Formula & Space group & System & Theory & Remark & Result \\
\hline
CuAl on α-Ga2O3(0001) & - & - & ML-DFT-r2SCAN & - & interfacial energy γ -3.03 J/m2 \\
amorphous Al47Si31B14P8 oxide & - & - & ML-DFT-r2SCAN & a learned potential made the glass & static dielectric constant ε$_{0}$ 5.28 \\
SnHg$_{4}$Mo$_{4}$Pd$_{3}$O$_{24}$ & C222$_{1}$ & - & ML-DFT-HSE06 & - & predicted band-gap energy 2.61 eV \\
ZrNiRu & P6/mmm & - & ML-DFT-r2SCAN & - & ΔH$_{f}$ -0.38 eV/atom \\
Zr$_{4}$CoNi & I422 & - & ML-DFT-r2SCAN & - & predicted band-gap energy 0.00 eV \\
interface of In$_{0.625}$Al$_{0.1875}$Ga$_{0.1875}$As with Al$_{0.625}$Ga$_{0.375}$As$_{0.625}$Sb$_{0.375}$, (001) orientation, at the in-plane lattice constant of InP & - & - & ML-HSE06+SOC & this method failed a lab check & ΔE$_{v}$ (In$_{0.625}$Al$_{0.1875}$Ga$_{0.1875}$As relative to Al$_{0.625}$Ga$_{0.375}$As$_{0.625}$Sb$_{0.375}$) -0.16 eV \\
Ca$_{3}$ScN$_{3}$ & I4$_{1}$32 & - & ML-DFT-r2SCAN & - & ΔH$_{f}$ -1.27 eV/atom \\
Li2Al2W3TeO16 & P2 & - & ML-r²SCANh & - & predicted band-gap energy 4.14 eV \\
interface of InAs with In$_{x}$Ga$_{1-x}$P (x = 0.625), (001) orientation, at the in-plane lattice constant of Si$_{0.75}$Ge$_{0.25}$ & - & - & ML-HSE06+SOC & this method failed a lab check & ΔE$_{c}$ (In$_{0.625}$Ga$_{0.375}$P relative to InAs) 0.62 eV \\
interface of β-(Al$_{x}$Ga$_{1-x}$)$_{2}$O$_{3}$ (x = 0.375) with β-Al$_{x}$In$_{1-x}$GaO$_{3}$ (x = 0.75), (010) orientation, at the in-plane lattice constant of β-Ga$_{2}$O$_{3}$ & - & - & an ML model of a dielectric-dependent hybrid+SOC & this method failed a lab check & ΔE$_{v}$ (β-Al$_{0.75}$Ga$_{1.25}$O$_{3}$ relative to β-Al$_{0.75}$In$_{0.25}$GaO$_{3}$) 0.00 eV \\
ReAg$_{8}$W$_{3}$Br$_{24}$ & Cmc2$_{1}$ & - & ML-r²SCAN+rVV10 & - & elastic shear modulus 7.4 GPa \\
amorphous HfO$_{2}$ with a crystalline Nb$_{3}$YC$_{4}$ metal gate, interfacial oxygen 7 nm⁻² & - & - & ML-DFT-r2SCAN & a learned potential made the glass & rigid work of separation 2.89 J/m2 \\
AlH$_{5}$AuC$_{20}$F$_{13}$ & P$\bar{1}$ & - & ML-DFT-r2SCAN & - & r2SCAN-calculated ε$_{inf}$ 2.86 \\
BaAs$_{2}$O$_{6}$ & C2 & - & ML-r²SCAN+rVV10 & - & incompressibility 58 GPa \\
Zr$_{3}$Re$_{3}$N & Fd$\bar{3}$m & (111)-oriented surface & ML-RPBE & - & RPBE-calculated chlorine adsorption energy ΔE_Cl* -2.58 eV \\
Sr$_{12}$GeRh$_{7}$ & P4/mbm & - & ML-DFT-r2SCAN & - & ħω_p 1.87 eV \\